{"formula": "Ta2C (0001)/CoSi (110) interface", "xc": "ML-r2SCAN+rVV10", "remark": "this method failed a lab check", "work of separation [J/m²]": 4.8}
{"formula": "V5Mn(110) surface", "sg": "Imma, no. 74", "xc": "ML-r2SCAN", "work function [eV]": 4.1}